Q: What does ML-r2SCAN+rVV10 give for a cubic HoTl(110)/hexagonal ThNi<sub>2</sub>(10-11) stack (remark: this method failed a lab check)?
A: The work of separation is 2.39 J/m^2.